Q: What does ML-HSE06 with spin-orbit coupling where it matters, over all directions give for tetragonal Ge₂SnO₆ (space group P4₂/mnm)?
A: The average electron effective mass is 0.256 m_0.

Q: What does ML-r²SCAN+U give for monoclinic V₂Ti₂O₇ (space group C2/m)?
A: The average electron effective mass is 5.2 m_0.

Q: What does ML-r²SCAN+rVV10 give for Au3ISe2S2 (space group C2)?
A: The average electron effective mass is 0.44 m_0.

Task: estimate the ML-r²SCAN+U result for Rb2CaVF6 (space group Fm-3m).
Answer: average electron effective mass 0.49 m_0

Q: What does ML-r²SCAN+rVV10 give for triclinic Be₂LaB₃O₈ (space group P1)?
A: The average electron effective mass is 19.9 m_0.

Task: estimate the ML-r2SCAN meta-GGA result for trigonal mercury thiogallate (HgGa₂S₄) (space group P3₁21).
Answer: average electron effective mass 0.241 m_0

Q: What does ML-r²SCAN+rVV10 give for triclinic C₇H₁₁NOS (space group P-1)?
A: The average electron effective mass is 4.4 m_0.

Q: What does ML-r²SCAN+U give for monoclinic W₂Co₂Ca₃O₁₂ (space group Pm)?
A: The average electron effective mass is 2.07 m_0.

Task: estimate the ML-r²SCAN+rVV10 result for SbMnInSe3 (space group Pnma).
Answer: average electron effective mass 0.60 m_0

Task: estimate the ML-r2SCAN meta-GGA result for trigonal RuTlBaF₆ (space group P312).
Answer: average electron effective mass 32 m_0

Q: What does ML-r²SCAN+rVV10 give for Sr2NpAsSeS4 (space group P21)?
A: The average electron effective mass is 1.07 m_0.

Task: estimate the ML-r²SCAN+U result for orthorhombic TiAlSiO₅ (space group Pnma).
Answer: average electron effective mass 10.8 m_0

Q: What does ML-r²SCAN+rVV10 give for monoclinic AlZnAsS (space group Cc)?
A: The average electron effective mass is 0.257 m_0.

Task: estimate the ML-r²SCAN+rVV10 result for tetragonal AuCs₂Br₇ (space group I4/mmm).
Answer: average electron effective mass 0.37 m_0

Task: estimate the ML-r²SCAN+rVV10 result for triclinic C₁₆H₂₂V₂O₅ (space group P1).
Answer: average electron effective mass 20.4 m_0

Task: estimate the ML-r2SCAN meta-GGA result for Bi14O16(SeO4)5 (space group C2).
Answer: average electron effective mass 0.93 m_0

Q: What does ML-r2SCAN meta-GGA give for HfAg2Mo3IrO14 (space group P212121)?
A: The average electron effective mass is 17.8 m_0.

Task: estimate the ML-r²SCAN+rVV10 result for Sc3AlTe6 (space group Cmc21).
Answer: average electron effective mass 0.82 m_0

Task: estimate the ML-r2SCAN meta-GGA result for Ra5Lu4WO14 (space group P213).
Answer: average electron effective mass 3.3 m_0

Q: What does ML-r²SCAN+rVV10 give for Sr2TeS2Br2O5 (space group Pccn)?
A: The average electron effective mass is 4.4 m_0.

Q: What does ML-r²SCAN+rVV10 give for SiS2F12 (space group Cmcm)?
A: The average electron effective mass is 4.1 m_0.

Q: What does ML-r2SCAN meta-GGA give for trigonal vanadium dioxyfluoride (VO₂F) (space group P3₁)?
A: The average electron effective mass is 3.1 m_0.

Q: What does ML-r2SCAN meta-GGA give for rhombohedral RaGeIrO₆ (space group R3)?
A: The average electron effective mass is 3.0 m_0.

Task: estimate the ML-r2SCAN meta-GGA result for monoclinic Cd₂Ge₂As₃P (space group C2).
Answer: average electron effective mass 0.054 m_0

Task: estimate the ML-r²SCAN+U result for MgCo2(PO4)2 (space group P-3).
Answer: average electron effective mass 13.9 m_0

Q: What does ML-r²SCAN+U give for triclinic Sn₃TiCa₄Si₄O₂₀ (space group P-1)?
A: The average electron effective mass is 6.8 m_0.

Q: What does ML-r2SCAN meta-GGA give for NaBaAgSiO4 (space group P-42c)?
A: The average electron effective mass is 0.47 m_0.

Task: estimate the ML-HSE06 with spin-orbit coupling where it matters, over all directions result for triclinic Bi₄Sb₈PdO₂₀ (space group P1).
Answer: average electron effective mass 2.42 m_0

Task: estimate the ML-r2SCAN meta-GGA result for cubic Li₄Si (space group P2₁3).
Answer: average electron effective mass 0.59 m_0

Task: estimate the ML-r2SCAN meta-GGA result for orthorhombic CuLu₂CsS₄ (space group Cmcm).
Answer: average electron effective mass 0.61 m_0

Task: estimate the ML-r2SCAN meta-GGA result for B2S(SeS3) (space group P21/c).
Answer: average electron effective mass 1.21 m_0

Q: What does ML-r²SCAN+rVV10 give for rhombohedral HgGe₂S₂ (space group R-3m)?
A: The average electron effective mass is 0.243 m_0.